formula; symmetry; theory; remark; result
P42/mbc PdSe(001) on P21/c NdSe2(100); -; ML-r2SCAN+rVV10 with HSE06 band edges; 4f levels left out; conduction-band edge of the film above that of the substrate 0.2 eV
Ta(110) on Si3N4(10−10) (α-silicon nitride structure); -; ML-r2SCAN+rVV10; this method failed a lab check; contact angle θ 76 deg
PrAl2BiF12; I4/mmm; ML-r2SCAN+U and HSE06; -; ionic permittivity 8
CdMnIn2Cl6; R-3; ML-r2SCAN+U+rVV10; -; energy offset of the next same-spin conduction band 0.5 eV